compound  method  remark  hole barrier from the first layer into the second [eV]
In0.875Ga0.125As/In0.125Al0.75Ga0.125As0.1875Sb0.8125 on GaSb(110)  ML-HSE06 with spin–orbit coupling  this method failed a lab check  -0.20
In0.375Al0.625P/CdS0.625Se0.375 on InP(001)  ML-HSE06 with spin–orbit coupling  this method failed a lab check  0.56
Ge/Ga$_{0.1875}$Al$_{0.8125}$As heterostructure grown on In$_{0.0625}$Al$_{0.9375}$P(001)  ML-HSE06 with spin–orbit coupling  this method failed a lab check  1.17
Al$_{0.75}$In$_{0.25}$N/Ga$_{0.625}$Al$_{0.375}$N heterostructure grown on Al$_{0.8125}$Ga$_{0.1875}$N(10$\bar{1}$0)  ML-HSE06 with spin–orbit coupling  this method failed a lab check  0.11
AlP0.4375Sb0.5625/InP on MgS0.5Te0.5(110)  ML-HSE06 with spin–orbit coupling  this method failed a lab check  0.39
Cd$_{0.3125}$Hg$_{0.6875}$Te/Mg$_{0.0625}$Cd$_{0.9375}$Te heterostructure grown on CdTe(110)  ML-HSE06 with spin–orbit coupling  this method failed a lab check  0.38
In0.625Al0.375As0.8125Sb0.1875/AlAs0.125Sb0.875 on InAs(001)  ML-HSE06 with spin–orbit coupling  this method failed a lab check  -0.10
Si/Si0.09375Ge0.90625 on GaAs(001)  ML-HSE06 with spin–orbit coupling  this method failed a lab check  -0.53
Al$_{0.9375}$Ga$_{0.0625}$As$_{0.3125}$P$_{0.25}$Sb$_{0.4375}$/Ge heterostructure grown on Si$_{0.125}$Ge$_{0.875}$(001)  ML-HSE06 with spin–orbit coupling  this method failed a lab check  -0.58
Al$_{0.5625}$Ga$_{0.4375}$As$_{0.4375}$Sb$_{0.5625}$/Al$_{0.8125}$Ga$_{0.1875}$As$_{0.375}$Sb$_{0.625}$ heterostructure grown on InP(001)  ML-HSE06 with spin–orbit coupling  this method failed a lab check  0.04
Ga$_{0.6875}$In$_{0.3125}$Sb/In$_{0.125}$Ga$_{0.875}$As$_{0.125}$Sb$_{0.875}$ heterostructure grown on GaAs(110)  ML-HSE06 with spin–orbit coupling  this method failed a lab check  0.19
In$_{0.3125}$Al$_{0.6875}$As$_{0.5}$Sb$_{0.5}$/Al$_{0.4375}$In$_{0.5625}$Sb heterostructure grown on In$_{0.3125}$Ga$_{0.6875}$Sb(001)  ML-HSE06 with spin–orbit coupling  this method failed a lab check  -0.29
ZnSe/Ge$_{0.6875}$Si$_{0.3125}$ heterostructure grown on GaAs(001)  ML-HSE06 with spin–orbit coupling  this method failed a lab check  -1.27
Ga$_{0.25}$Al$_{0.75}$N/ZnO heterostructure grown on Mg$_{0.3125}$Zn$_{0.6875}$O(0001)  ML-HSE06 with spin–orbit coupling  this method failed a lab check  -0.37
Cd$_{0.4375}$Zn$_{0.5625}$Se/AlSb$_{0.5625}$As$_{0.4375}$ heterostructure grown on In$_{0.625}$Al$_{0.375}$As(001)  ML-HSE06 with spin–orbit coupling  this method failed a lab check  -0.96
AlP$_{0.25}$As$_{0.75}$/Zn$_{0.625}$Cd$_{0.375}$S$_{0.5}$Se$_{0.5}$ heterostructure grown on In$_{0.3125}$Al$_{0.6875}$As(110)  ML-HSE06 with spin–orbit coupling  this method failed a lab check  0.70